Properties predicted by machine learning for materials that may not exist.

With ML-r2SCAN, we obtain for Li2MgPbCl6 in R3, No. 146 an effective mass (holes) of 2.92 m₀.

Calculations on Cs2LiAsF6 in Fm-3m, No. 225 with ML-r2SCAN+U yield an effective mass (holes) of 4.7 m₀.

With ML-r2SCAN+rVV10, we obtain for RbCuSe4 in P212121, No. 19 an effective mass (holes) of 2.96 m₀.

With ML-r2SCAN+U, we obtain for CsMnFe2F9 in Pbam, No. 55 an effective mass (holes) of 8.4 m₀.

Calculations on Sr13N3F17 in P63, No. 173 with ML-r2SCAN yield an effective mass (holes) of 14.5 m₀.

With ML-r2SCAN, we obtain for Ca6Mg5Al2Si11O36 in P1, No. 1 an effective mass (holes) of 11.6 m₀.

Calculations on Ba4OF6 in P-42m, No. 111 with ML-r2SCAN yield an effective mass (holes) of 15.9 m₀.

Calculations on In2GeI2 in C2/m, No. 12 with ML-r2SCAN+rVV10 yield an effective mass (holes) of 0.41 m₀.

Calculations on C16H30N4O2Se2 in P-1, No. 2 with ML-r2SCAN+rVV10 yield an effective mass (holes) of 7.6 m₀.

With ML-r2SCAN+U, we obtain for Na3V(SO4)3 in R-3, No. 148 an effective mass (holes) of 13.7 m₀.

Calculations on LaHSiO3 in P-62c, No. 190 with ML-r2SCAN yield an effective mass (holes) of 2.49 m₀.

Calculations on Sr2Ca3Sb4 in P21/c with ML-r2SCAN+rVV10 yield an effective mass (holes) of 0.58 m₀.

With ML-r2SCAN, we obtain for MgMnSb4S8 in R3m, No. 160 an effective mass (holes) of 1.44 m₀.

Calculations on SrZrAgSeF5 in P4/nmm, No. 129 with ML-r2SCAN yield an effective mass (holes) of 1.07 m₀.

Calculations on MnFeV2O8 in P1, No. 1 with ML-r2SCAN+U yield an effective mass (holes) of 9.2 m₀.

Calculations on C4H14CuK2N6O8 in P21/c, No. 14 with ML-r2SCAN+rVV10 yield an effective mass (holes) of 22.9 m₀.

Calculations on AgAl5S8 in Imm2, No. 44 with ML-r2SCAN+rVV10 yield an effective mass (holes) of 1.37 m₀.

With ML-HSE06 with spin-orbit coupling where it matters, averaged at 300 K, over all directions, we obtain for CuGeAuSe in Pca21, No. 29 (carriers: holes) a HSE06 mean hole effective mass mh* of 0.43 m₀.

With ML-r2SCAN, we obtain for LaScAg2O4 in Cc, No. 9 an effective mass (holes) of 2.60 m₀.

With ML-r2SCAN+U, we obtain for Ta8VFe6Sb3O37 in Pm, No. 6 an effective mass (holes) of 20.9 m₀.

With ML-r2SCAN, we obtain for RbKNaH3 in P21/m, No. 11 an effective mass (holes) of 3.6 m₀.

With ML-r2SCAN, we obtain for In8B8Te3O21 in P-1 an effective mass (holes) of 3.04 m₀.

With ML-r2SCAN, we obtain for Na2CoAgH6 in P-3m1 an effective mass (holes) of 8.2 m₀.

With ML-r2SCAN+U, we obtain for Ba2Zn2VF12 in P-1, No. 2 an effective mass (holes) of 23.7 m₀.